Rough figures, taken from calculations and perturbed at random.

According to approximate r2SCAN, the energy at the top of the highest solute-atom jump for V_C-mediated Ge_C diffusion in diamond-cubic C (-2 charge state) equals about 8.07 eV.
Modelling Mo0.25W0.75Se2 on PtSeS with approximate r²SCAN+rVV10 with HSE06 band edges, one finds that the CBO (top layer − the bottom layer) is 0.9 eV.
We consider Fdd2 PtF4(100) on P4/nmm PbClF(001), for which the approximate r²SCAN+rVV10 with HSE06 band edges VBO (film − the substrate) is -1.58 eV.
Q: What is the approximate HSE06 association energy (F_O^+1 + O_i^-2 → (F_O–O_i)^-1, > 0 is attractive) for the F_O–O_i center in cubic Y2O3 (remark: F_O–O_i(-1) has rearranged away from the named sites)? A: about 1.74 eV.
We report the approximate r2SCAN migration energy along [0 1 0] for interstitial Sn (Sn_i) diffusion in orthorhombic YF3 (+4 charge state) as 1.4 eV.
The E_seg relative to the bulk for As for Ge in the film (site 7, with 8 Ti and 1 Si as neighbours) at a contact of amorphous Ti0.62(Si,Ge)0.38 on Si0.5Ge0.5, sample 1, according to approximate r²SCAN (VASP, relaxed, k points: 4), is -1.51 eV.
The approximate r2SCAN number for the E_seg,min of Ir with Rh in solid solution (800 K) is -0.09 eV.
Here the association energy (Lu_Hf^-1 + S_O^0 → (Lu_Hf–S_O)^-1, > 0 is attractive) for the Lu_Hf–S_O center in monoclinic HfO2 (remark: a level of Lu_Hf–S_O may be missing) is given by approximate HSE06 as about -0.52 eV.
We consider the C-segregated Σ5(310) boundary in W (interstitial position 1), for which the approximate r²SCAN (Ansatz, on a learned potential's structure, grain ang: 18, mesh ang: 24, relaxed ang: 12) ΔE_seg per defect is about -2.53 eV.
Question: For the C_B–Si_B center in zinc-blende BN, what is the metastable donor ionization energy (0/+1) in approximate HSE06? Answer: about 2.65 eV.
